A machine-learned model estimated all of the following values to approximate the stated functional; they are not calculations or measurements. Some random noise has been added.

The surrogate r2SCAN prediction for the work of separation (relaxed, with the impurity staying on whichever surface gives the lower energy) of Pt(001) in contact with rutile-type RuO2(100) across an interface containing F impurities at 1.1e15 cm⁻² (remark: not checked against measurements) is 1.5 J/m².
Applied to the O monovacancy adjacent to the Se_O substitutional defect in LaAlO3, surrogate HSE06 gives the defect-pair binding energy (all species neutral, positive for attraction) as 0.7 eV.
Using surrogate r2SCAN+rVV10, we find that the relaxed interfacial work of separation for Ti-ended Ti5Si3(0001) (Mn5Si3 structure) coated with Ag(001), with a sheet density of 6.3e14 O atoms per cm² at the boundary (remark: this method has passed no lab check, and failed one on pairs that react) is 0.9 J/m².
Next is an extra Mn atom between lattice sites sitting between the RhGe film and the Ge(001) surface (remark: an idealized interface), where surrogate r2SCAN puts the segregation energy (negative when the best interface site is more stable than a site inside the semiconductor) at -2.9 eV.
Method: surrogate HSE06; property: pair binding energy (neutral charge states, negative if unbound); structure: monolayer MoS2 with Y substituting for Mo sitting right next to the Zn-on-Mo substitution; value: 1.0 eV.
As for the Hf_i defect with a single Nb interstitial as its nearest neighbour in Si, the pair binding strength (energy by which the neutral pair lies below its separate neutral constituents) with surrogate HSE06 comes out at 1.2 eV.
Surrogate r2SCAN+rVV10 relaxed interfacial work of separation for an overlayer of RuAl(110) on baddeleyite-type ZrO2(111) with an amount of C equivalent to 1/2 ML at the buried interface (remark: this method failed a lab check: a work of adhesion's change between two substrates): 1.10 J/m².
System: germanium containing an extra Au atom between lattice sites attached to a complex of one vacancy and three S on adjoining lattice sites; functional: surrogate HSE06; interstitial binding energy (relative to the existing neutral cluster and a distant neutral interstitial, positive if bound): 2.4 eV.
If surrogate r2SCAN is used for the Ni interstitial placed at the YCu5 (relaxed from COD 2106139)-on-Si(110) interface (remark: an idealized interface), the resulting dopant segregation energy (best interface site relative to the semiconductor interior, negative if the interface is preferred) is about -1.52 eV.
For the work of separation (relaxed separated slabs minus the joined interface, per unit area, with the impurity on its preferred side) of the Ni(001)-on-tetragonal zirconia-type ZrO2(101) interface carrying F at a coverage of 0.27 ML (remark: this method failed a lab check: a work of adhesion's change between two substrates), surrogate r2SCAN+rVV10 yields about 1.1 J/m2.
According to surrogate r2SCAN, the relaxed work of adhesion for W(110) on MgO(110) (rock salt structure) with F at 0.91 monolayer coverage trapped beneath the film (remark: not checked against measurements) equals 1.0 J/m².
For substitutional Zn on the Si site at the interface of Si(110) with an overlayer of Ir2Si (remark: an idealized interface), we find the surrogate r2SCAN best-site segregation energy to be -1.6 eV.
Surrogate HSE06 puts the binding energy (neutral pair relative to its separate neutral parts, positive if bound) for a vacant Hf site with As substituting for Hf as its nearest neighbour in polar orthorhombic HfO2 at 4.5 eV.
With the surrogate HSE06 functional, the neutral binding energy (referenced to the two isolated neutral defects, positive if pairing is favoured) for β-Ga2O3 with one vanadium atom in place of a host Ga atom sitting right next to the Li_i defect works out to 0.6 eV.
For Si containing a substitutional Ge atom and Co at an interstitial site as nearest neighbours (remark: all defects neutral), the surrogate HSE06 pairwise binding energy is about 0.22 eV.
Next is a vacancy decorated with three Al on adjacent substitutional sites in silicon after capturing the Pt interstitial, where surrogate HSE06 puts the sequential binding energy (energy with which the preformed neutral cluster holds one further neutral interstitial) at 3.8 eV.
Q: What is the surrogate HSE06 pair binding energy for a defect pair in ZnS (F-43m) with one Br atom in place of a host S atom next to Hf at a site normally held by Zn (remark: all defects neutral)? A: about 0.0 eV.
